Approximate values from a learned model:

crystalline Nb3WC4 on amorphous ZrO2 was studied in ML-DFT (r2SCAN) (remark: a learned potential made the glass; this method failed a lab check), where its gate electrode EWF equals 4.05 eV.